## Rb6Sr4Re3O18 (#1)
ML-r2SCAN meta-GGA results
hydrostatic bulk modulus: 56 GPa

## Fe3Ag (#225)
ML-r2SCAN meta-GGA results
hydrostatic bulk modulus: 146 GPa

## Zr3Pd4Bi4 (#6)
ML-r2SCAN meta-GGA results
hydrostatic bulk modulus: 99 GPa

## Ga4Sn9Ge3Pd4 (#12)
ML-r2SCAN meta-GGA results
hydrostatic bulk modulus: 71 GPa

## La2Mg4NiAg (Amm2)
ML-r2SCAN meta-GGA results
hydrostatic bulk modulus: 49 GPa

## Rb2AgF4 (#14)
ML-r2SCAN meta-GGA results
hydrostatic bulk modulus: 30 GPa

## Ca2Ac3Cd2BS3O11 (#2)
ML-r2SCAN meta-GGA results
hydrostatic bulk modulus: 80 GPa

## Ca4Mg15Ti5Si24 (#71)
ML-r2SCAN meta-GGA results
hydrostatic bulk modulus: 78 GPa

## Sc(H2PO4)3 (#161)
ML-r2SCAN meta-GGA results
hydrostatic bulk modulus: 36 GPa

## La6SnP2Te3 (#12)
ML-r²SCAN+rVV10 results
hydrostatic bulk modulus: 63 GPa

## Sr4Sc3Ga3Ag5Au5 (#99)
ML-r2SCAN meta-GGA results
hydrostatic bulk modulus: 64 GPa

## SrSnRh (#11)
ML-r2SCAN meta-GGA results
hydrostatic bulk modulus: 49 GPa